Estimated by a model fitted to DFT

C15 YRh2 (100) on rhombohedral LaAlO3 (11-20) by estimated r2SCAN+rVV10 (remark: this method failed a lab check: work of separation) => work of separation 1.7 J m-2
Ag (111) bonded to BaO-terminated BaTiO3 (001) by estimated r2SCAN+rVV10 (remark: this method failed a lab check: a work of adhesion's change between two substrates) => work of separation 0.6 J m-2
tetragonal HfO2 (001) on tetragonal RbAlF4 (001) by estimated r2SCAN+rVV10 => work of separation 0.2 J m-2
cubic HoTe (100) on hexagonal PtSb (10-11) by estimated r2SCAN+rVV10 => work of separation 1.8 J m-2
rhombohedral Sb (0001) on A15 Nb3Au (111) by estimated r2SCAN+rVV10 => work of separation 2.4 J m-2
hexagonal Cr2AlC (10-10) on hexagonal BeO (10-10) by estimated r2SCAN+rVV10 (remark: this method failed a lab check: work of separation) => work of separation 0.8 J m-2
orthorhombic Ba2ZnBi2 (110) on cubic BeSe (110) by estimated r2SCAN+rVV10 => work of separation 0.5 J m-2
Fm-3m Ni(111) on Pnma LaBO3(100) by estimated r2SCAN+rVV10 (remark: this method failed a lab check: work of separation) => work of separation 1.3 J m-2